According to ML-r2SCAN shifted to the HSE06 gap, AlBeZnPN4 [I-4, No. 82] has a direct-transition absorption coefficient α(589 nm) of 0.0 per μm.
At the ML-r2SCAN+D4 level, Rh2S3Os4 [C2/m, No. 12] shows a magnitude of the spin polarization at the Fermi level of 1.0 %.
At the ML-r2SCAN level, Ni2AsSb2 [C2/m, No. 12] shows a small-sphere absorption in water over the 700–1350 nm range of 4.15 μm²/μm³.
At the ML-r2SCAN level, AlAgK2H6 [R-3m, No. 166] shows a vibrational contribution to the free energy at 200 K of 110.2 meV per atom.
At the ML-r2SCAN level, Rh3NiSr2 [R-3m, No. 166] shows a stiffness matrix element C33 of 169 GPa.
At the ML-HSE06 level, NiAlF5 [C2/c] shows an optical polarizability of 5.10 Å³ per formula unit.
According to ML-r2SCAN+rVV10 shifted to the HSE06 gap, Mg14H9CuN6As [P-1, No. 2] has a direct-transition absorption coefficient α(589 nm) of 0.6 per μm.
According to ML-r2SCAN, ScLiTe [Cmcm, No. 63] has a predicted electronic band gap Eg with SOC included of 0.01 eV.
According to ML-r2SCAN, Mo2In [P63/mmc] has a figure of merit ρλ along the optimal transport axis of 9.9 ×10⁻¹⁶ Ω m².
At the ML-HSE06 + spin-orbit coupling level, the Ga0.125In0.875P/In0.125Ga0.875As0.5625Sb0.4375 heterojunction grown on GaAs(110) shows a predicted bandgap of In0.125Ga0.875As0.5625Sb0.4375 of 0.64 eV.
At the ML-DD-r2SCANH with spin-orbit coupling level, Sn7Hf5O24 [P2, No. 3] shows an offset of the lowest direct gap above the band gap computed with DD-r²SCANH of 0.014 eV.
According to ML-r2SCAN+rVV10, La2VAg3Sn4 [P-4m2] has a ρλ along the worst axis of 165 ×10⁻¹⁶ Ω m².
At the ML-r2SCAN shifted to the HSE06 gap level, CdGa4O7 [Pmn21] shows a Δn(589 nm) of 0.032.
According to ML-r2SCAN, SnCuRhCa2 [Imm2, No. 44] has a stiffness matrix element C11 of 112 GPa.
At the ML-r2SCAN+rVV10 level, the NbIr3(110) [Pm-3m]/MgAu(110) [Pm-3m] interface shows a work function difference (NbIr3 minus MgAu) of 0.42 eV.
At the ML-r2SCAN with HSE06 band edges level, the point defect Ni_Ca in Ni-diopside (NiCaSi2O6) (in the growth that favours it most) (remark: further charges may be stable) shows a formation energy at the VBM for charge state 0 of 0.59 eV.